formula & method & remark & result \\
\hline
melt-quenched amorphous Te₅₂Ga₁₈As₁₂Sb₁₂Se₆ & ML-r2SCAN+D3 & a learned potential made the glass & formation energy -0.1 eV/atom \\
CoSi₂(111)/monolayer Bi₂Te₃ junction & ML-r2SCAN+rVV10 with HSE06 band edges & this method failed a lab check & electron barrier -0.6 eV \\